Predictions of a model fitted to DFT for possibly hypothetical materials:

* YHfIn2P4 (P2/m, No. 10): ML-DFT (r2SCAN) interband ε2 (2 eV) 11.9
* FeCuMn2 (P4/mmm, No. 123): ML-DFT (r2SCAN) interband ε2 (2 eV) 19.8
* ordered HfNb3Al1.5Ga0.5C2 (P63/mmc, No. 194): ML-DFT (r2SCAN) interband ε2 (2 eV) 18.7
* SrY4Sn12 (Im-3): ML-DFT (r2SCAN) interband ε2 (2 eV) 25.4
* Ag15Sb4 (C2, No. 5): ML-DFT (r2SCAN) interband ε2 (2 eV) 24.5
* Ni3Al (P63/mcm): ML-DFT (r2SCAN) interband ε2 (2 eV) 21.8
* Sr2Ni7Ge (P4mm, No. 99): ML-DFT (r2SCAN) interband ε2 (2 eV) 16.3
* Sr4NiMo2Ru (Pmm2): ML-DFT (r2SCAN) interband ε2 (2 eV) 14.5
* Ta4VMn5 (P4/mmm, No. 123): ML-DFT (r2SCAN) interband ε2 (2 eV) 34.7
* Ca8Mg4Fe4AgPt3 (P4/nmm): ML-DFT (r2SCAN) interband ε2 (2 eV) 12.5
* Nb2MoOs (F-43m, No. 216): ML-DFT (r2SCAN) interband ε2 (2 eV) 39.3
* Sr3Al4Si7 (R32, No. 155): ML-DFT (r2SCAN) interband ε2 (2 eV) 18.3
* La5InSe4 (I4/m, No. 87): ML-r2SCAN+rVV10 interband ε2 (2 eV) 7.5
* Ca4Co3Sb8Ru3Pt2 (P-4m2, No. 115): ML-DFT (r2SCAN) interband ε2 (2 eV) 14.2
* Sr2ScZrAs4 (Pmmm, No. 47): ML-r2SCAN+rVV10 interband ε2 (2 eV) 10.2
* Al8InSi7Pt16 (I-42m, No. 121): ML-DFT (r2SCAN) interband ε2 (2 eV) 18.1
* Zn4InP (P4/mmm, No. 123): ML-DFT (r2SCAN) interband ε2 (2 eV) 30.9
* Sb4Rh7Ge6 (I422): ML-DFT (r2SCAN) interband ε2 (2 eV) 23.0
* TiAuP (P-62m, No. 189): ML-DFT (r2SCAN) interband ε2 (2 eV) 18.1
* BaAg3Al (Immm, No. 71): ML-DFT (r2SCAN) interband ε2 (2 eV) 12.7
* Sc2Tc2IrPtW2 (P3m1): ML-DFT (r2SCAN) interband ε2 (2 eV) 29.6
* YGaAu2 (I4/mmm): ML-DFT (r2SCAN) interband ε2 (2 eV) 15.8
* Ag4Au3Bi (Cm): ML-DFT (r2SCAN) interband ε2 (2 eV) 15.1
* TiSn3 (Im-3, No. 204): ML-r2SCAN+rVV10 interband ε2 (2 eV) 28.4
* MnAu4Zn (C2/m): ML-DFT (r2SCAN) interband ε2 (2 eV) 13.7
* BaPd4Hf8 (I4/mmm, No. 139): ML-DFT (r2SCAN) interband ε2 (2 eV) 19.6
* Rb2Mn3InF12 (R-3m, No. 166): ML-DFT (r2SCAN) interband ε2 (2 eV) 0.221
* TaNbTe5 (Cmcm): ML-r2SCAN+rVV10 interband ε2 (2 eV) 11.0
* ScRu2IrC (P4/mmm, No. 123): ML-DFT (r2SCAN) interband ε2 (2 eV) 18.8
* LaV2Ge4 (P4/ncc): ML-DFT (r2SCAN) interband ε2 (2 eV) 24.1
* NbFeCoGa (F-43m, No. 216): ML-DFT (r2SCAN) interband ε2 (2 eV) 22.3
* ScNi3Sn (Cmcm): ML-DFT (r2SCAN) interband ε2 (2 eV) 17.2